# Values estimated by a neural network for known or invented materials (not first-principles results)

* glassy SiLaAlOxNy (Si:La:Al = 55:31:14, O:N = 79:21): an ML model of a learned potential ρ_mass 4.01 g/cc
* LuO3Y (Cm), (110) surface: ML-r2SCAN E_surf 1.23 J/m²
* AsFe6Rh5 (Cm): ML-r2SCAN r2SCAN plasma frequency 3.51 eV
* Cd8HgS10Zn (P21/c): ML-r2SCAN estimated bandgap energy 1.36 eV
* CoSi2(111)/CuInSe2(110): ML-r²SCAN+rVV10 (remark: this method failed a lab check) ideal work of separation (W_sep) 1.16 J/m²
* SrTe(100)/TiS2(0001) heterojunction: ML-r²SCAN+rVV10 with HSE06 band edges VBO (SrTe relative to TiS2) 0.36 eV
* In11O24Sb3 (P1): ML-r2SCAN rigidity modulus 67 GPa
* (NF4)2Cu(C2O4)2 (P21/c): ML-HSE06 estimated bandgap energy 3.95 eV